Machine-learning estimates, not calculations

ML-estimated DFT-HSE06 gives a Be–Sc defect pair (Be_{Hf}–Sc_{Hf}) in polar orthorhombic hafnium(IV) oxide (space group Pca21) (remark: shallow levels aren't counted) a transition level ε(1+/0) measured down from the CBM of 5.23 eV.